At the ML-r2SCAN+rVV10 with HSE06 band edges level, $\mathrm{Li_{Zn}}$ in CsHoZnTe$_{3}$ in Cmcm (remark: further charges may be stable; 4f levels left out) shows a transition level above valence band (0/-1) of 0.06 eV.

At the ML-r2SCAN+U level, SmRhO3 in Pnma (at 300 K) shows an isotopically pure lattice thermal conductivity of 7.3 W/(m K).

According to ML-r²SCAN, the (10-12) surface of Li4Cu2Te3 in P-3m1 has a surface energy of 0.27 J/m².

At the ML-r²SCAN level, Sr3Sb on amorphous ZrO2 (remark: a learned potential made the glass) shows a unrelaxed work of separation of 2.89 J/m².

At the ML-r²SCAN level, a single tellurium impurity atom in niobium (Nb) in P6/mmm shows a heat of solution from its element of -0.66 eV.

According to ML-r²SCAN, Co$_{0.69}$Sc$_{0.16}$B$_{0.15}$ metallic glass (remark: a learned potential made the glass) has a density of 7.04 g/cm³.

According to ML-r²SCAN, Ti$_{2}$Ru$_{3}$Ge in P$\bar{3}$m1 (remark: without LO-TO splitting) has a top optical phonon of 293 cm⁻¹.

At the ML-r²SCAN level, Ca4MgGa in C2/c shows a mean linear thermal expansion at 300 K of 19.4 ppm/K.

According to ML-r²SCAN, the (101) surface of zinc orthotellurate (Zn$_{3}$TeO$_{6}$) in C2 has an ionization potential of 6.83 eV.

At the ML-DD-RSH-CAM level, $\mathrm{Dy_{Cd}}$ in Cd$_{3}$ZnTe$_{4}$ in I$\bar{4}$2m (remark: further charges may be stable; 4f levels left out) shows a transition level above valence band (+1/0) of 2.04 eV.

According to an ML model of the study of a defect (r2SCAN+rVV10, against HSE06's band edges), H on S's site in CsNdS2 in R-3m (remark: further charges may be stable) has a defect's formation energy in mid-gap, under the growth that favours it of 0.52 eV.

At the ML-r2SCAN+U level, K2Yb(SO4)F3 in P21/c shows a mean electron mass of 48 electron masses.